Surrogate-model predictions

| crystal | method | remark | work of separation [J/m²] |
|---|---|---|---|
| InSe(0001) (P6_3/mmc) with a tetragonal CuAl2(110) overlayer | ML-estimated r²SCAN+rVV10 | this method failed a lab check: work of separation | 0.5 |
| trigonal CuScS2(11-20) with a tetragonal WSi2(101) overlayer | ML-estimated r²SCAN+rVV10 | this method failed a lab check: work of separation | 1.4 |